amorphous La67Ni33 oxide by ML-r²SCAN+rVV10 (remark: a learned potential made the glass) → mean coordination of the cations 5.92
YNiRhGe2 (I-4m2) by ML-DFT (r2SCAN) → interband ε2 (1.5 eV) 17.2
Li3Y4CuBiAs3 (I4/mmm) by ML-DFT (r2SCAN) → interband ε2 (5 eV) 9.3
NiNb2O6 (nickel(II) niobate) (P42/mnm) by ML-hybrid DFT (HSE06) → density 5.52 g/cm³
Ba2In7Ge (P-4m2) by ML-DFT (r2SCAN) → lowest plasmon 10.6 eV
ordered Mg0.5Zn1.5Ag3 (Cmcm) by ML-DFT (r2SCAN) → states at the Fermi level 0.260 per eV per atom
Ta2VTe6 (C2/m) by ML-r²SCAN+rVV10 → lowest plasmon 18.5 eV
Ce4CuTeSe2 (P2/m) by ML-r²SCAN+rVV10 → lowest plasmon 13.0 eV
CaAgZnSi2 (I-4m2) by ML-DFT (r2SCAN) → elastic constant (C44) 58.6 GPa
MnCoMoRu (P2/m) by ML-DFT (r2SCAN) → resistivity times mean free path along best axis 9.6 ×10⁻¹⁶ Ω m²
ErY7O12 (I212121) by ML-DFT (r2SCAN) → electron polaron mass 0.76 m_e
CaAs2O6 (P63/mcm) by ML-DFT (r2SCAN) → vibrational free energy (50 K) 81.0 meV/atom
Na2Zn2HgSO3 (P-1) by ML-DFT (r2SCAN) → estimated least direct gap 1.62 eV
Ba2LaAlS5 (Cmc21) by ML-DD-r²SCANH with spin-orbit coupling → excess of the least direct gap over the band gap by DD-r2SCANH 0.007 eV
LuMo6S8 (R-3) by ML-r²SCAN+rVV10 → sunlight absorbed by an opaque piece 59.8 %
AgPb2PaS5 (Cmc21) by ML-r²SCAN+rVV10 shifted to the HSE06 gap → onset of direct absorption at 10 per μm 2.79 eV
ErBiTe3 (R3m) by ML-r²SCAN+rVV10 → vibrational free energy (1000 K) -549 meV/atom
Sr2MnHfS6 (C2/m), temp. 300 K by ML-r²SCAN+U → lattice thermal conductivity in 100 nm grains 1.58 W/(m K)
MgSc2S3 (P-3m1) by ML-DFT (r2SCAN) → rms Fermi velocity 4.50 ×10⁵ m/s
In0.0625Ga0.9375N/Mg0.1875Cd0.25Zn0.5625O on GaN(0001) by ML-HSE06 with spin–orbit coupling → estimated first layer's gap 2.89 eV
YCuMnIn (I-42m) by ML-DFT (r2SCAN) → interband ε2 (2 eV) 13.9
YMo4Ag (F-43m) by ML-DFT (r2SCAN) (remark: probably metallic, and in good metals electrons carry most of the heat) → minimum lattice thermal conductivity 0.817 W/(m K)
melt-quenched amorphous Sn/Al-doped In2O3 (9 cation % Sn and 6 cation % Al) by ML-r²SCAN+rVV10 (remark: a learned potential made the glass) → mean bond length 2.134 Å
Ba2ZnSbAs (P21/m) by ML-r²SCAN+rVV10 → elastic constant (C13) 22 GPa
NbCr2FeNi2O8 (Cmmm) by ML-DFT (r2SCAN) → lead of parallel spins over the best other order -65 meV per magnetic atom
Ba2Mg4Fe3P7O28 (Pnma) by ML-r²SCAN+U shifted to the HSE06 gap → efficiency of an ideal solar cell 0.5 μm thick by direct absorption 0.6 %
Au3Pd4 (I4/mmm) by ML-DFT (r2SCAN) → elastic constant (C33) 199 GPa
BaLa8Ir4 (I4/m) by ML-DFT (r2SCAN) → width of hyperbolic range 0.000 eV
Ba2Ni3BiPt6Au3 (P-4m2) by ML-DFT (r2SCAN) → width of hyperbolic range 0.000 eV
V3Au2Ga3 (P-62m) by ML-DFT (r2SCAN) → absorption of a small sphere in water (700 to 1350 nm) 4.22 μm²/μm³
RbMo3S6(PS4)2 (P21/m) by ML-r²SCAN+U shifted to the HSE06 gap → direct absorption at 589 nm 0.1 per μm
Ca2Pd3AgZn4 (P-4m2) by ML-DFT (r2SCAN) → Young's modulus 49.7 GPa